- Al2BaTeAs2Se4 (C2/c, #15): ML-evGW0 predicted energy gap 2.41 eV
- SrLaAlGeO6 (R3): ML-HSE06 predicted energy gap 5.31 eV
- InCs3H6 (P2_1/c, #14): ML-HSE06 predicted energy gap 3.46 eV
- ZrBi2SrS6 (Pnma, #62): ML-HSE06 predicted energy gap 2.04 eV